Predictions of a model fitted to DFT for known or invented materials

formula & functional & unrelaxed work of adhesion [J/m2] \\
\hline
AuIn2(111)/1L GeSe & ML-r2SCAN+rVV10 & 0.65 \\
monolayer α-In2Se3 (octahedral In down) on NbS2 & ML-r2SCAN+rVV10 & 0.27 \\
Al(100)/1L α-In2Se3 (octahedral In down) & ML-r2SCAN+rVV10 & 4.03 \\
TiTe2/1L ZrSe3 & ML-r2SCAN+rVV10 & 0.28 \\
Ru(0001)/1L PtS2 & ML-r2SCAN+rVV10 & 2.04 \\
Ti2CCl2/1L WS2 & ML-r2SCAN+rVV10 & 0.30 \\
Cu(110)/1L GeSe & ML-r2SCAN+rVV10 & 1.83 \\
Hf(10-10)/1L MoS2 & ML-r2SCAN+rVV10 & 3.59 \\
Co(10-10)/1L ZrS3 & ML-r2SCAN+rVV10 & 3.31 \\
NiSi2(111)/1L Bi2Se3 & ML-r2SCAN+rVV10 & 0.48 \\
NiSi2(110)/1L BiOBr & ML-r2SCAN+rVV10 & 0.29 \\
TaN(100)/1L phosphorene & ML-r2SCAN+rVV10 & 2.99 \\